Approximate values from a learned model (not simulated directly)

According to ML-r2SCAN+U, rhombohedral SrNbO(BO$_{3}$) in R3m (temp. 300 K) has an isotopically pure lattice thermal conductivity of 5.9 W/(m K).